compound, symmetry, case, method, remark, result
ScInBe4, P2/m, (10-1) surface, ML-r2SCAN meta-GGA, -, surface energy σ 1.6 J/m²
Cu6TaNbO8, F-43m, O vacancy, ML-r2SCAN with HSE06 band edges, further charges may be stable, transition level ε(0/−) measured from the VBM 1.7 eV
yttrium zinc arsenide YZn₃As₃, "P6₃/mmc, no. 194", temperature: 300, ML-r2SCAN+rVV10, -, "κL (avg., isotopically pure, 300 K, r2SCAN-BTE) 2.9 W m⁻¹ K⁻¹"
Pd12Ag6Ga, R-3, (32-51) surface, ML-r2SCAN meta-GGA, -, surface energy σ 1.4 J/m²